Surrogate-model predictions

Be(0001) on Ca-ended CaTiO3(010) (orthorhombic perovskite structure) was studied in estimated r²SCAN+rVV10 (remark: this method failed a lab check: a work of adhesion's change between two substrates), where its ideal work of separation equals 1.13 J m-2. grossite CaAl4O7 (110)/ferroelectric orthorhombic HfO2 (100) was studied in estimated r²SCAN+rVV10, where its ideal work of separation equals 2.43 J m-2. Within estimated r²SCAN+rVV10, Pm-3m Ti3AlN(110) on Fm-3m NdTe(100) is found to have an ideal work of separation of 2.2 J m-2. cubic V3Si (110)/orthorhombic Ti3B4 (001) was studied in estimated r²SCAN+rVV10, where its ideal work of separation equals 4.54 J m-2. orthorhombic Pt2Ge3 (001)/cubic CaO (100) was studied in estimated r²SCAN+rVV10 (remark: this method failed a lab check: work of separation), where its ideal work of separation equals 1.12 J m-2. Within estimated r²SCAN+rVV10, I4/mmm Pt2Si(100) on R-3 BaSnF6(01-12) (remark: this method failed a lab check: work of separation) is found to have an ideal work of separation of 0.52 J m-2. Fm-3m CaO(100) on P-3m1 Pr2O2S(0001) was studied in estimated r²SCAN+rVV10, where its ideal work of separation equals 0.84 J m-2. Within estimated r²SCAN+rVV10, hexagonal VB2 (10-11)/orthorhombic GeS (100) (remark: this method failed a lab check: work of separation) is found to have an ideal work of separation of 0.82 J m-2. cubic Ni3Ge (111)/tetragonal Ta2Si (112) was studied in estimated r²SCAN+rVV10, where its ideal work of separation equals 4.5 J m-2. Within estimated r²SCAN+rVV10, hexagonal Co (10-10)/tetragonal HfH2 (112) is found to have an ideal work of separation of 3.44 J m-2. fcc Au (100)/cubic BaSnO3 (110) was studied in estimated r²SCAN+rVV10 (remark: this method failed a lab check: work of separation), where its ideal work of separation equals 1.13 J m-2. the Pb (001)/Ti-ended Ti2SnC (0001) (211 MAX type) interface was studied in estimated r²SCAN+rVV10 (remark: this method has passed no lab check, and failed one on pairs that react), where its ideal work of separation equals 2.52 J m-2. Within estimated r²SCAN+rVV10, tetragonal Co2B (101)/rhombohedral RbYS2 (10-11) (remark: this method failed a lab check: work of separation) is found to have an ideal work of separation of 0.89 J m-2. orthorhombic Cu2SnTe3 (101)/cubic ZrMo2 (100) was studied in estimated r²SCAN+rVV10, where its ideal work of separation equals 2.93 J m-2. tetragonal Sn (110)/fcc Pd (100) was studied in estimated r²SCAN+rVV10, where its ideal work of separation equals 3.41 J m-2. Within estimated r²SCAN+rVV10, cubic ZrIr3 (111)/rhombohedral NaRhO2 (0001) (remark: this method failed a lab check: work of separation) is found to have an ideal work of separation of 0.97 J m-2. the CuPd (110)/SiO2 (110) (rutile structure) interface was studied in estimated r²SCAN+rVV10 (remark: this method failed a lab check: a work of adhesion's change between two substrates), where its ideal work of separation equals 0.81 J m-2. Within estimated r²SCAN+rVV10, P-3m1 Ni2In3(01-11) on Fm-3m ZrB12(111) is found to have an ideal work of separation of 2.74 J m-2. Within estimated r²SCAN+rVV10, AlB2-type ThNi2 (10-10)/monoclinic CuAl (10-1) is found to have an ideal work of separation of 4.22 J m-2. tetragonal ZrS (001)/hexagonal HfB2 (11-20) was studied in estimated r²SCAN+rVV10, where its ideal work of separation equals 2.37 J m-2. Within estimated r²SCAN+rVV10, P63/mmc NiSb(10-10) on Fm-3m Pt(110) is found to have an ideal work of separation of 3.24 J m-2. Within estimated r²SCAN+rVV10, P-3m1 HfTe2(0001) on Pnma Cr3C(010) is found to have an ideal work of separation of 1.83 J m-2. Fm-3m Ni(100) on Pca21 HfO2(110) was studied in estimated r²SCAN+rVV10 (remark: this method failed a lab check: work of separation), where its ideal work of separation equals 2.17 J m-2. Within estimated r²SCAN+rVV10, rhombohedral LiCoO2 (10-14)/tetragonal Pb2ZrTiO6 (100) [perovskite (110)] is found to have an ideal work of separation of 0.99 J m-2. Within estimated r²SCAN+rVV10, tetragonal TiGa3 (101)/hexagonal Re (0001) is found to have an ideal work of separation of 4.08 J m-2. P6/mmm CoSn(0001) on Pmmn Cu3Ge(100) was studied in estimated r²SCAN+rVV10, where its ideal work of separation equals 3.48 J m-2. Within estimated r²SCAN+rVV10, hexagonal NiAs (10-11)/monoclinic TaSe3 (10-1) is found to have an ideal work of separation of 0.7 J m-2. fcc Ag (100)/rocksaline MgMoN2 (0001) was studied in estimated r²SCAN+rVV10 (remark: this method failed a lab check: work of separation), where its ideal work of separation equals 1.82 J m-2. Within estimated r²SCAN+rVV10, bcc K (110)/cubic LiZn (110) is found to have an ideal work of separation of 0.73 J m-2. Within estimated r²SCAN+rVV10, monoclinic Ti8Se3 (001)/cubic Ir (110) is found to have an ideal work of separation of 5.11 J m-2. Within estimated r²SCAN+rVV10, C2/m Nb2Se(100) on Pnma Ca2Sn(100) (remark: this method failed a lab check: work of separation) is found to have an ideal work of separation of 1.26 J m-2. Within estimated r²SCAN+rVV10, cubic TiRu (111)/hexagonal Mg (0001) is found to have an ideal work of separation of 2.95 J m-2.